Surrogate-model predictions

| formula | method | remark | work of separation [J/m²] |
|---|---|---|---|
| ThIr<sub>5</sub>(0001) [P6/mmm]/SnTe(100) [Fm-3m] | ML-estimated r2SCAN+rVV10 | this method failed a lab check: work of separation | 2.82 |
| Ni<sub>2</sub>In<sub>3</sub>(0001) [P-3m1]/LaZn(110) [Pm-3m] | ML-estimated r2SCAN+rVV10 | - | 2.21 |
| I41md NbAs(101) on P-3m1 Ho2O2Se(0001) | ML-estimated r2SCAN+rVV10 | this method failed a lab check: work of separation | 1.34 |
| Pt<sub>3</sub>Sn(111)/MoO<sub>3</sub>(100) | ML-estimated r2SCAN+rVV10 | this method failed a lab check: a work of adhesion's change between two substrates | 0.72 |
| TbHg(111) [Pm-3m]/NbBO<sub>4</sub>(110) [I4<sub>1</sub>/amd] | ML-estimated r2SCAN+rVV10 | this method failed a lab check: work of separation | 2.46 |
| Li(110)/ZnO(11−20) | ML-estimated r2SCAN+rVV10 | this method failed a lab check: a work of adhesion's change between two substrates | 1.85 |
| Cu<sub>3</sub>Ge(100) [Pmmn]/PtSn<sub>2</sub>(111) [Fm-3m] | ML-estimated r2SCAN+rVV10 | - | 1.49 |
| TbZn(110) [Pm-3m]/Re(10-10) [P6<sub>3</sub>/mmc] | ML-estimated r2SCAN+rVV10 | - | 3.73 |
| Pt<sub>2</sub>B(0001) [P6<sub>3</sub>/mmc]/ScPt<sub>3</sub>(111) [Pm-3m] | ML-estimated r2SCAN+rVV10 | - | 3.74 |
| Fm-3m Mg2Ge(110) on I4mm BaSrTi2O6(100) [perovskite (110)] | ML-estimated r2SCAN+rVV10 | - | 1.56 |
| P63/mmc Zr3Al3C5(0001) on P-421c Pd4Se(100) | ML-estimated r2SCAN+rVV10 | - | 3.86 |
| Al3Sc(111) on WO2(100) (tugarinovite structure) | ML-estimated r2SCAN+rVV10 | this method has passed no lab check, and failed one on pairs that react | 2.19 |
| GeSe(100) [Pnma]/Ho<sub>2</sub>O<sub>2</sub>Se(01-11) [P-3m1] | ML-estimated r2SCAN+rVV10 | - | 0.48 |
| P<sub>2</sub>O<sub>5</sub>(100) [Pnma]/CdS(110) [F-43m] | ML-estimated r2SCAN+rVV10 | - | 0.19 |
| Pd<sub>3</sub>Te<sub>2</sub>(010) [Cmcm]/Nb<sub>4</sub>AlC<sub>3</sub>(0001) [P6<sub>3</sub>/mmc] | ML-estimated r2SCAN+rVV10 | - | 3.38 |
| P63/mmc Ru(0001) on P-3m1 TiS2(0001) | ML-estimated r2SCAN+rVV10 | this method failed a lab check: work of separation | 1.71 |
| Pm-3m FeRh(100) on I4/mmm Y2BiO2(103) | ML-estimated r2SCAN+rVV10 | - | 2.25 |
| P42/n Nb3Si(110) on P63/mmc PdTe(10-10) | ML-estimated r2SCAN+rVV10 | - | 3.13 |
| KO(110) [Cmce]/KSmS<sub>2</sub>(10-11) [R-3m] | ML-estimated r2SCAN+rVV10 | - | 0.61 |
| Ga(010)/YB-terminated YB<sub>2</sub>(11−21) | ML-estimated r2SCAN+rVV10 | this method has passed no lab check, and failed one on pairs that react | 1.99 |
| GaN(11-20) [P6<sub>3</sub>mc]/AgAuF<sub>4</sub>(100) [I4/mcm] | ML-estimated r2SCAN+rVV10 | - | 1.84 |
| P63/mmc Mg(10-11) on I41/amd YSi2(103) | ML-estimated r2SCAN+rVV10 | - | 1.43 |
| Ta(110) on InTaO4(−111) (wolframite structure) | ML-estimated r2SCAN+rVV10 | this method failed a lab check: a work of adhesion's change between two substrates | 2.67 |
| R-3m RbLaO2(10-14) on I41/amd TiO2(112) | ML-estimated r2SCAN+rVV10 | - | 0.68 |
| Yb(110) [Fm-3m]/TiTc(110) [Pm-3m] | ML-estimated r2SCAN+rVV10 | - | 2.07 |
| FeAl<sub>3</sub>Si<sub>2</sub>(100) [Pbcn]/CsN<sub>3</sub>(112) [I4/mcm] | ML-estimated r2SCAN+rVV10 | this method failed a lab check: work of separation | 0.61 |
| TiSe<sub>2</sub>(0001) [P-3m1]/LaBi(100) [Fm-3m] | ML-estimated r2SCAN+rVV10 | - | 0.76 |
| Ti<sub>2</sub>C(100) [Fd-3m]/ScPd<sub>3</sub>(100) [Pm-3m] | ML-estimated r2SCAN+rVV10 | - | 3.31 |
| Hf(0001) [P6<sub>3</sub>/mmc]/BaWO<sub>4</sub>(001) [I4<sub>1</sub>/a] | ML-estimated r2SCAN+rVV10 | this method failed a lab check: work of separation | 2.19 |
| PtSn(10-11) [P6<sub>3</sub>/mmc]/In(101) [I4/mmm] | ML-estimated r2SCAN+rVV10 | - | 2.35 |
| PdTe<sub>2</sub>(0001) [P-3m1]/TaB<sub>2</sub>(0001) [P6/mmm] | ML-estimated r2SCAN+rVV10 | - | 2.6 |
| Th<sub>3</sub>P<sub>4</sub>(110) [I-43d]/CdSe(11-20) [P6<sub>3</sub>mc] | ML-estimated r2SCAN+rVV10 | - | 0.69 |